ML-r2SCAN gives CaMgSeF (P4/nmm) a conduction-band effective mass along c of 1.76 mₑ.

ML-r2SCAN gives PrPSe$_3$ (P2$_1$/m) a mass per unit volume of 5.24 g/cc.

ML-r2SCAN gives La$_3$YTiC$_5$ (I4/mmm) a phonon free energy F$_{ph}$(1000 K) of -279 meV per atom.

ML-r2SCAN gives Li3AgBe2F8 (P-3m1) an estimated SOC-corrected minimum direct gap of 3.89 eV.